In the case of hexagonal lanthanum iron chromium sulfide La₃FeCrS₇ [P6₃, hexagonal], the room-temperature ML-estimated lattice constant c is 7.95 Å.